ML-r2SCAN predicts that DyEr3Sc8Al2Ru10 in P4/mmm has an energy of formation of -0.61 eV per atom.
ML-r2SCAN gives C7 Si8(021) in C222 an ionization potential of 5.23 eV.
ML-r2SCAN gives O3 Te1(011) in P21/c an ionization potential of 7.73 eV.
ML-r²SCAN+rVV10 with HSE06 band edges gives Br on Te's site in W3Te2Se4 in P-6m2 (remark: further charges may be stable) a transition level above valence band (0/-1) of 1.32 eV.